ML estimates for materials that may not exist.

We ran ML-r²SCAN+rVV10 with HSE06 band edges on the Amm2 BaTiO3(100)/P-4m2 AlInP2(100) [zincblende (110)] heterojunction and found that its valence band offset ΔEv (positive if lower in AlInP2) is -2.5 eV.
When the orthorhombic HgBe2Se3 (310) surface (C2221) is calculated with ML-r²SCAN+rVV10, the valence band maximum below the vacuum level is 6.1 eV.
We ran ML-r2SCAN on monoclinic Ac3La15Ir6O40 (C2/c) and found that its hole mass is 11 m_e.
When tetragonal ordered CsSrAs0.5P0.5 (P4mm) is calculated with ML-r²SCAN+rVV10, the shear modulus G is 9 GPa.